crystal, space group, theory, result
La₂AuSi₂, No. 12, ML-r2SCAN meta-GGA, Drude plasma frequency 2.06 eV
Ti₂Si, No. 140, ML-r2SCAN meta-GGA, plasma energy ħω_p (r2SCAN) 3.12 eV
RuRh₄Ga₅, No. 123, ML-r2SCAN meta-GGA, Drude plasma frequency 4.48 eV
BaPd₂MgSe₄, No. 121, ML-r2SCAN+rVV10, Drude plasma frequency 1.18 eV